Estimates for ideal, clean interfaces

ML-predicted r2SCAN+rVV10 gives the silver (110) (Fm3̄m)/MgAl₂C₂ (0001) (P3̄m1) interface (remark: this method failed a lab check: work of separation) a work per unit area to separate the interface into two free surfaces of 1.58 J m-2.

ML-predicted r2SCAN+rVV10 predicts that the zirconium disilicide (001) (Cmcm)/tantalum diantimonide (101̄) (C2/m) interface has a work per unit area to separate the interface into two free surfaces of 1.18 J m-2.

ML-predicted r2SCAN+rVV10 predicts that the ruthenium diboride (100) (Pmmn)/Nb₅N₆ (0001) (P6₃/mcm) interface has a work per unit area to separate the interface into two free surfaces of 2.6 J m-2.

ML-predicted r2SCAN+rVV10 gives P-3m1 MgBr2(0001) on R-3 ZnSnF6(01-12) a work per unit area to separate the interface into two free surfaces of 0.18 J m-2.

ML-predicted r2SCAN+rVV10 gives Cmmm Ta5B6(010) on Cmcm HfSi2(010) a work per unit area to separate the interface into two free surfaces of 4.65 J m-2.

ML-predicted r2SCAN+rVV10 predicts that ruthenium (0001)/Y-terminated yttrium diboride (0001) (aluminium diboride type) (remark: this method has passed no lab check, and failed one on pairs that react) has a reversible work per unit area to separate the interface into two free surfaces of 3.82 J m-2.

ML-predicted r2SCAN+rVV10 gives the beryllium (101̄0) (P6₃/mmc)/TbMg (111) (Pm3̄m) interface a work per unit area to separate the interface into two free surfaces of 2.23 J m-2.

ML-predicted r2SCAN+rVV10 gives silver (001)/TaN-terminated tantalum nitride (101̄1) (tungsten carbide structure) (remark: this method has passed no lab check, and failed one on pairs that react) a reversible work per unit area to separate the interface into two free surfaces of 2.03 J m-2.

ML-predicted r2SCAN+rVV10 gives Fm-3m Ca(100) on Pnnm CrB4(001) a work per unit area to separate the interface into two free surfaces of 2.34 J m-2.

ML-predicted r2SCAN+rVV10 gives the Nb₂₁S₈ (110) (I4/m)/aluminum (110) (Fm3̄m) interface a work per unit area to separate the interface into two free surfaces of 3.89 J m-2.

ML-predicted r2SCAN+rVV10 gives the Co₂MnGa (100) (Fm3̄m)/thallium fluoride (001) (Pbcm) interface (remark: this method failed a lab check: work of separation) a work per unit area to separate the interface into two free surfaces of 1.04 J m-2.

ML-predicted r2SCAN+rVV10 gives Fm-3m Yb(111) on Pnma ScAlO3(110) (remark: this method failed a lab check: work of separation) a work per unit area to separate the interface into two free surfaces of 1.48 J m-2.

ML-predicted r2SCAN+rVV10 gives strontium (111)/Y-terminated yttrium diboride (0001) (aluminium diboride type) (remark: this method has passed no lab check, and failed one on pairs that react) a reversible work per unit area to separate the interface into two free surfaces of 1.1 J m-2.

ML-predicted r2SCAN+rVV10 predicts that Fm-3m PaN(111) on 6H SiC(0001)B (remark: this method failed a lab check: work of separation) has a work per unit area to separate the interface into two free surfaces of 4.69 J m-2.

ML-predicted r2SCAN+rVV10 predicts that P-3m1 PtSe2(0001) on Pnma HfSi(001) has a work per unit area to separate the interface into two free surfaces of 1.03 J m-2.

ML-predicted r2SCAN+rVV10 gives R-3m NaScO2(10-14) on F-43m Li2AgSb(100) a work per unit area to separate the interface into two free surfaces of 0.9 J m-2.

ML-predicted r2SCAN+rVV10 gives Pm-3m YMg(110) on Fm-3m ScB12(110) a work per unit area to separate the interface into two free surfaces of 4.28 J m-2.

ML-predicted r2SCAN+rVV10 gives the Co₂AlSi₂ (0001) (P3̄m1)/tantalum (110) (Im3̄m) interface a work per unit area to separate the interface into two free surfaces of 4.46 J m-2.

ML-predicted r2SCAN+rVV10 gives P4/mmm FeNi(101) on P6/mmm SrAg5(0001) a work per unit area to separate the interface into two free surfaces of 2.55 J m-2.

ML-predicted r2SCAN+rVV10 gives the zirconium carbide (100) (Fm3̄m)/tantalum (110) (Im3̄m) interface a work per unit area to separate the interface into two free surfaces of 3.6 J m-2.

ML-predicted r2SCAN+rVV10 predicts that the titanium disilicide (001) (Fddd)/SmRh (100) (Pm3̄m) interface has a work per unit area to separate the interface into two free surfaces of 4.16 J m-2.

ML-predicted r2SCAN+rVV10 gives the AlInP₂ (112) (P4̄m2) [zincblende (110)]/HfGeTe₄ (010) (Cmc2₁) interface a work per unit area to separate the interface into two free surfaces of 0.37 J m-2.

ML-predicted r2SCAN+rVV10 predicts that P4132 Ta3Al2C(100) on R-3 Mo3Te4(10-11) has a work per unit area to separate the interface into two free surfaces of 2.37 J m-2.

ML-predicted r2SCAN+rVV10 gives the zinc metagermanate (0001) (R3̄)/dicalcium silicide (100) (Pnma) interface a work per unit area to separate the interface into two free surfaces of 2.41 J m-2.